Sr3CaRu2O9 (No. 14) by ML-DFT-r2SCAN => formation energy -2.37 eV per atom